Properties predicted by machine learning for materials that may not exist (not first-principles results)

[ML-r2SCAN+rVV10] amorphous W78Mg22 oxide (remark: a learned potential made the glass): ΔE_f = -2.4 eV/atom
[ML-r2SCAN+rVV10] amorphous Si94Zr6 oxynitride with 65% N (remark: a learned potential made the glass): ΔE_f = -1.7 eV/atom